Learned estimates of DFT results for materials that may not exist (not calculations)

When interstitial H in Hg2CdTe3 (Cc) is calculated with an ML model of the study of a defect (r2SCAN+rVV10, against HSE06's band edges) (remark: further charges may be stable), the defect formation energy at mid-gap under the most favorable growth conditions is 1.3 eV.
When intermetallic FeRu5Cu6 (Immm, #71) is calculated with ML-r²SCAN, the bulk elastic modulus is 211 GPa.
When Pr on Nb's site in KNaNdNbO5 (P4/nmm) is calculated with ML-DD-RSH-CAM (remark: further charges may be stable; 4f levels left out), the (0/1+) level relative to the valence band maximum is 2.3 eV.
When a sulfur-for-nitrogen substitution in ordered Ga0.75Al0.25N (Cm, #8) is calculated with ML-r2SCAN with HSE06 band edges (remark: further charges may be stable), the (0/1+) level relative to the valence band maximum is 3.7 eV.